Values estimated by a neural network for real and hypothetical materials:

Calculations on tetragonal Ba2Nb2O5 (P4/mmm, #123) with ML-r2SCAN yield a volume of 15.2 Å³ per atom. Calculations on tetragonal Ti2InAs2Pd6 (I4/mmm, #139) with ML-r2SCAN+rVV10 yield a volume of 16.4 Å³ per atom.